Estimates, from a fitted model

Columns: ML-estimated volume per atom [Å³]; ML-estimated bulk modulus B [GPa]; ML-estimated Debye temperature [K]
Gd4Sn3S12, 21.3, 74, 280
BiH7C5Cl4Se2, 16.50, 11.9, 170
FeBr3O4F10, 15.08, 19.1, 210
SnTeP, 26.7, 32.1, 200
LiRhIn2, 16.62, 105, 270
AuH7C5FBrO2 [Pc], 11.78, 11.3, 200
Na4ZnH14S2O16, 9.83, 28.8, 380
BaMn(BiO3)2, 14.75, 81, 270